Machine-learning estimates, not calculations

tungstenite (tungsten disulphide) [P6_3/mmc], Cr_i–H_i center; surrogate HSE06; association energy (energy released on pairing) for Cr_i^• + H_i′ ⇌ (Cr_i-H_i)^× 1.49 eV
rutile germanium oxide, Mn_i migration, neutral; ML-estimated HSE06; migration barrier 0.45 eV
alpha-quartz SiO2 [P3221], Mg on Si's site next to Nb on Si's site; ML-predicted HSE06 (remark: shallow levels aren't counted); (+/0) thermodynamic transition level above the valence band edge 1.98 eV
rock-salt titanium monocarbide, migration of the Ba_C–v_C pair; surrogate r²SCAN; migration barrier 4.62 eV